Estimated by a model fitted to DFT

P4₁2₁2 Ti₅Si₄ (001) on Fm3̄m CaSe (100) was studied in ML-predicted r²SCAN+rVV10 (remark: this method failed a lab check: work of separation), where its work of separation W_sep equals 1 J/m2. Within ML-predicted r²SCAN+rVV10, Cmcm HfSi₂ (010) on Fm3̄m MgO (100) (remark: this method failed a lab check: work of separation) is found to have a work of separation W_sep of 0.7 J/m2. Within ML-predicted r²SCAN+rVV10, Pm3̄n V₃Sb (100) on Fd3̄m LuIr₂ (100) is found to have a work of separation W_sep of 4.3 J/m2. Within ML-predicted r²SCAN+rVV10, P6/mmm TiB₂ (0001) on R3̄m MgB₉N (0001) (remark: this method failed a lab check: work of separation) is found to have a work of separation W_sep of 4.4 J/m2. Within ML-predicted r²SCAN+rVV10, Pnma SnSe (100) on P4mm BaTiO₃ (210) is found to have a work of separation W_sep of 0.8 J/m2. Fm-3m CdO(100) on I-42d AgAlTe2(101) was studied in ML-predicted r²SCAN+rVV10, where its work of separation W_sep equals 1.1 J/m2. Pm3̄m ScPt (110) on Fm3̄m CsF (100) was studied in ML-predicted r²SCAN+rVV10 (remark: this method failed a lab check: work of separation), where its work of separation W_sep equals 0.7 J/m2. P3₁21 GeO₂ (101̄0) on R3̄c Fe₂O₃ (011̄2) was studied in ML-predicted r²SCAN+rVV10, where its work of separation W_sep equals 2.5 J/m2. Cmcm CrB (111) on Fm3̄m LuS (100) was studied in ML-predicted r²SCAN+rVV10, where its work of separation W_sep equals 2.4 J/m2. Within ML-predicted r²SCAN+rVV10, anti-CdI2-type Nb₂C (0001) covered by Pd (001) (remark: this method has passed no lab check, and failed one on pairs that react) is found to have a work of separation W_sep of 5.6 J/m2. Pnma TiB (210) on F4̄3m LuNiSb (100) was studied in ML-predicted r²SCAN+rVV10 (remark: this method failed a lab check: work of separation), where its work of separation W_sep equals 2.7 J/m2. P6/mmm YCu5(0001) on P4/mbm Nb3B2(110) was studied in ML-predicted r²SCAN+rVV10, where its work of separation W_sep equals 3.9 J/m2. P6/mmm YSi₂ (101̄1) on P4mm PbTiO₃ (100) was studied in ML-predicted r²SCAN+rVV10 (remark: this method failed a lab check: work of separation), where its work of separation W_sep equals 1.4 J/m2. I4/mmm VNi₃ (112) on R3̄ MgTiO₃ (0001) was studied in ML-predicted r²SCAN+rVV10 (remark: this method failed a lab check: work of separation), where its work of separation W_sep equals 1.3 J/m2. Within ML-predicted r²SCAN+rVV10, P6₂22 TaGe₂ (101̄0) on I4̄2d CdSnP₂ (110) (remark: this method failed a lab check: work of separation) is found to have a work of separation W_sep of 1.8 J/m2. Pm3̄m VRh₃ (111) on Fm3̄m DyH₂ (111) was studied in ML-predicted r²SCAN+rVV10, where its work of separation W_sep equals 2.9 J/m2. Pm-3m HoMg(100) on Pm-3m Ti3InN(100) was studied in ML-predicted r²SCAN+rVV10, where its work of separation W_sep equals 2.6 J/m2. Within ML-predicted r²SCAN+rVV10, P4₂/mnm ZnF₂ (110) on P3₁21 GeO₂ (101̄0) is found to have a work of separation W_sep of 1.6 J/m2. Within ML-predicted r²SCAN+rVV10, SrO-terminated cubic perovskite-type SrTiO₃ (001) covered by Na (110) (remark: this method failed a lab check: a work of adhesion's change between two substrates) is found to have a work of separation W_sep of 0.4 J/m2. Within ML-predicted r²SCAN+rVV10, P6/mmm YbSi2(11-20) on Pnma PtSi(011) is found to have a work of separation W_sep of 1.9 J/m2. Within ML-predicted r²SCAN+rVV10, P4/nmm HfSiS (001) on P3̄m1 Li₂CeP₂ (0001) (remark: this method failed a lab check: work of separation) is found to have a work of separation W_sep of 0.5 J/m2. Within ML-predicted r²SCAN+rVV10, Cmcm YGe₃ (010) on F4̄3m ScPtSb (100) (remark: this method failed a lab check: work of separation) is found to have a work of separation W_sep of 2 J/m2. I4/m Ti₅Te₄ (110) on R3̄m BaTiF₆ (101̄0) was studied in ML-predicted r²SCAN+rVV10 (remark: this method failed a lab check: work of separation), where its work of separation W_sep equals 0.4 J/m2. Fm3̄m Co₂MnSn (111) on Pnma GeSe (001) was studied in ML-predicted r²SCAN+rVV10 (remark: this method failed a lab check: work of separation), where its work of separation W_sep equals 2.4 J/m2. Within ML-predicted r²SCAN+rVV10, Fm3̄m Co (100) on F4̄3m YNiSb (100) (remark: this method failed a lab check: work of separation) is found to have a work of separation W_sep of 2.2 J/m2. R3̄c Fe₂O₃ (101̄1) on Cmc2₁ Si₂N₂O (110) was studied in ML-predicted r²SCAN+rVV10, where its work of separation W_sep equals 2.4 J/m2. I4̄ ZnGa₂S₄ (100) on I4/mmm Ca₄Bi₂O (001) was studied in ML-predicted r²SCAN+rVV10, where its work of separation W_sep equals 0.4 J/m2. Fm3̄m Rb₂Se (111) on I4̄2d AgAlS₂ (103) was studied in ML-predicted r²SCAN+rVV10, where its work of separation W_sep equals 0.4 J/m2. Pbcn W₂C (101) on R3̄m MgAl₂Se₄ (0001) was studied in ML-predicted r²SCAN+rVV10 (remark: this method failed a lab check: work of separation), where its work of separation W_sep equals 1 J/m2. Within ML-predicted r²SCAN+rVV10, P6₃/mmc AuSn (101̄1) on Im3̄m Na (100) is found to have a work of separation W_sep of 1.5 J/m2. cuprite-type Cu₂O (111) covered by Pt₃Sn (111) was studied in ML-predicted r²SCAN+rVV10 (remark: this method failed a lab check: a work of adhesion's change between two substrates), where its work of separation W_sep equals 2.3 J/m2. I4₁/amd WB (001) on P6/mmm ThNi₂ (101̄0) was studied in ML-predicted r²SCAN+rVV10, where its work of separation W_sep equals 4.3 J/m2.